{"formula": "trigonal Er6AlNi3Pd16Au4", "sg": "P3m1", "xc": "ML-r2SCAN", "Ranganathan–Ostoja-Starzewski anisotropy index": 0.24}
{"formula": "hexagonal Ba3Al2Si3", "sg": "P-62m", "xc": "ML-r2SCAN", "ε2 at 0.75 eV excluding the intraband (Drude) term": 12}